Machine-learning estimates, not calculations

1. nickel antimonide (10-11) [P63/mmc] deposited on lanthanum copper oxyselenide (102) [P4/nmm]: estimated r²SCAN+rVV10 (remark: this method failed a lab check: work of separation) work of separation (WoS) 1.4 J m-2